# Output of a DFT surrogate (not calculations)

Compound  Space group  System  Functional  Remark  Result
hexagonal TaB2(10-12)/cubic AlAs(110) interface  -  -  ML-r2SCAN+rVV10 with HSE06 band edges  this method failed a lab check  φ_Bn 0.85 eV
CaHo2Mn2Co10  P-3m1  -  ML-r2SCAN  -  rigidity modulus 46.2 GPa
MgZnTe3  P-1, No. 2  -  ML-r2SCAN+U and HSE06  -  ε(0) 12.3
CrVO5  P21, No. 4  -  ML-HSE06  -  predicted E_gap 2.19 eV
Tl2GeS3  P-1, No. 2  -  ML-r2SCAN+rVV10  -  bulk modulus B 21.3 GPa
Ir6FeAl2  P-62m  -  ML-r2SCAN  -  predicted E_gap 0.00 eV
Sr24Nd8Al3W3O39  Pm-3m, No. 221  neutral oxygen vacancy defect, O-rich conditions  ML-r2SCAN  -  E_f 6.17 eV
amorphous Si88P7Zr3Na2 oxide  -  -  ML-r2SCAN+rVV10  a learned potential made the glass  Young's modulus E 64 GPa